Estimates, from a fitted model

For each compound: ML-estimated lattice constant c [Å]; ML-estimated formation enthalpy per atom [eV/atom]; ML-estimated Debye temperature [kelvin]; ML-estimated thermal conductivity κ [W m⁻¹ K⁻¹]
P-62m SrCdSn | 5.5 -0.52 220 1.48
P-31c YScTeO6 | 7.6 -2.83 500 5.2
R-3m KAl0.235Co0.5Ga0.015Ni0.25O2 | 19.2 -1.83 380 2.55
R-3 AsI2.94S0.06 | 21.7 -0.14 110 0.58
R-3m MgMnSb2 | 12.3 -0.35 250 9.8
R3m K3TeS3Cl | 11.3 -1.17 190 0.59
R-3c YbGa7Li3 | 11.5 -0.38 290 22.4
P6_3/mmc Ba3LiRe2O9 | 12.7 -2.54 340 1.56